Formula & Space group & System & Theory & Remark & Result \\
\hline
amorphous SiO$_{2}$/Bi$_{2}$O$_{3}$-doped SnO$_{2}$ (18.5 mol% SiO$_{2}$ and 2.6 mol% Bi$_{2}$O$_{3}$) & - & - & ML-r2SCAN+rVV10 & a learned potential made the glass & formation energy -1.9 eV/atom \\
SrGa gate electrode on SiO$_{2}$ & - & - & ML-r²SCAN & a learned potential made the glass; this method failed a lab check & effective work function 2.9 eV \\
triclinic TiCu$_{3}$Sn$_{8}$P$_{12}$ & #1 & - & ML-r²SCAN & - & bulk modulus 67 GPa \\
amorphous La$_{0.71}$Al$_{0.17}$Zr$_{0.12}$O$_{x}$N$_{y}$ (N/(N+O) = 0.51) & - & - & ML-r2SCAN+rVV10 & a learned potential made the glass & Young's modulus 81 GPa \\
orthorhombic SrMgIn & #62 & (210) face & ML-PBEsol & - & work function 3.3 eV \\
Na3Co4As4 & I-43m & (110) surface & ML-r²SCAN & - & work function 2.9 eV \\
film of Ga$_{0.8}$Ti$_{0.2}$O$_{1.6}$ on GaN & - & - & ML-r2SCAN with hybrid band edges & a learned potential made the glass; this method failed a lab check & electron barrier 0.9 eV \\
LaPt2Y3 & Pm & - & ML-HSE06 & - & estimated band gap 0.0 eV \\